Calculated results with some random noise added

A H–H defect pair (H_{i}–H_{i}) in monoclinic HfO2 in P21/c, No. 14 was studied in approximate DFT-HSE06, where its ε(0/+2) − Ev equals 3.35 eV.
Within approximate DFT-HSE06, Ge on Al's site next to Zn on Al's site in alpha-Al2O3 in R-3c is found to have an ε(+1/+2) − Ev of 0.26 eV.